Values estimated by a neural network for known or invented materials (not simulated directly):

DyHo2Ta2NbO12 (P-1, triclinic) was studied in ML-r2SCAN and HSE06, where its electronic dielectric constant equals 4.27.